{"formula": "Mg5Si", "sg": "P21/m", "xc": "ML-DFT (PBEsol)", "phonon-limited resistivity at 300 K [μΩ cm]": 13.9}